Machine-learning estimates, not calculations

With surrogate r2SCAN+rVV10, we obtain for orthorhombic LaLuO3(001) on top of hexagonal SrP(10-10) an ideal work of separation of 1.26 J/m2.
With surrogate r2SCAN+rVV10, we obtain for W(111) (Im-3m) on top of cubic HfN(100) an ideal work of separation of 3.24 J/m2.
With surrogate r2SCAN+rVV10, we obtain for tetragonal TiGa3(001) on top of cubic NaI(110) (remark: this method failed a lab check: work of separation) an ideal work of separation of 0.62 J/m2.
Calculations on Fd-3m YIr2(100) on P4/mmm TiAl(110) with surrogate r2SCAN+rVV10 yield an ideal work of separation of 4.05 J/m2.
Calculations on tetragonal IrO2(100) on top of rhombohedral Bi(01-12) with surrogate r2SCAN+rVV10 yield an ideal work of separation of 1.69 J/m2.
Calculations on trigonal Ta2N(11-2-1) on top of hexagonal MnBi(10-10) with surrogate r2SCAN+rVV10 yield an ideal work of separation of 2.02 J/m2.
With surrogate r2SCAN+rVV10, we obtain for Ta(110)/TaC(110) (remark: this method has passed no lab check, and failed one on pairs that react) an ideal work of separation of 5.34 J/m2.
Calculations on Fm-3m Pt(111) on Fm-3m LaH2(110) with surrogate r2SCAN+rVV10 yield an ideal work of separation of 2.87 J/m2.
Calculations on hexagonal SrPd5(10-10) on top of tetragonal TaNi2(001) with surrogate r2SCAN+rVV10 yield an ideal work of separation of 4.23 J/m2.
Calculations on orthorhombic NiGe(001) on top of cubic HoS(100) with surrogate r2SCAN+rVV10 yield an ideal work of separation of 1.57 J/m2.
With surrogate r2SCAN+rVV10, we obtain for tetragonal TiAl(001) on top of cubic CaF2(111) (remark: this method failed a lab check: work of separation) an ideal work of separation of 0.7 J/m2.
Calculations on CuAu(101)/AlF3(10−10) with surrogate r2SCAN+rVV10 (remark: this method failed a lab check: a work of adhesion's change between two substrates) yield an ideal work of separation of 0.3 J/m2.
With surrogate r2SCAN+rVV10, we obtain for hexagonal Mg(0001) on top of cubic PtIn2(111) an ideal work of separation of 1.37 J/m2.
With surrogate r2SCAN+rVV10, we obtain for orthorhombic Co2Si(001) on top of tetragonal TeO2(100) (remark: this method failed a lab check: work of separation) an ideal work of separation of 2.41 J/m2.
With surrogate r2SCAN+rVV10, we obtain for cubic GaN(100) on top of monoclinic MgV2O6(001) an ideal work of separation of 2.59 J/m2.
Calculations on Pnnm CuSe2(101) on Fd-3m PrPt2(100) with surrogate r2SCAN+rVV10 yield an ideal work of separation of 2.72 J/m2.